Estimates for ideal, clean interfaces

a Nb5Se4(110)/AlO2H(100) stack was studied in estimated r2SCAN+rVV10 (remark: this method failed a lab check: work of separation), where its work of separation equals 0.42 J/m².
a Cu2GeTe3(101)/Ir3Si(001) stack was studied in estimated r2SCAN+rVV10, where its work of separation equals 2.75 J/m².
Fm-3m Rb2TeCl6(100) on P63mc GaN(10-10) was studied in estimated r2SCAN+rVV10, where its work of separation equals 0.45 J/m².
a TmAu(111)/Cu3Al(100) stack was studied in estimated r2SCAN+rVV10, where its work of separation equals 2.6 J/m².
Within estimated r2SCAN+rVV10, Im-3m Li(110) on I4/mmm Gd2BiO2(001) is found to have a work of separation of 1.89 J/m².
Within estimated r2SCAN+rVV10, a V3Ge(110)/LaRh2(110) stack is found to have a work of separation of 4.74 J/m².
Within estimated r2SCAN+rVV10, an Y2Ti2O7(110)/InP(110) stack is found to have a work of separation of 0.6 J/m².
a Ba2BiSbO6(10-14)/FeSe2(010) stack was studied in estimated r2SCAN+rVV10, where its work of separation equals 0.8 J/m².